* amorphous B₀.₆₈La₀.₃₂OxNy (N/(N+O) = 0.72): ML-r2SCAN+rVV10 (remark: a learned potential made the glass) formation energy -1.78 eV/atom
* amorphous Si₀.₇₇Mg₀.₁₈W₀.₀₅OxNy (N/(N+O) = 0.45): ML-r2SCAN+rVV10 (remark: a learned potential made the glass) Young's modulus 146 GPa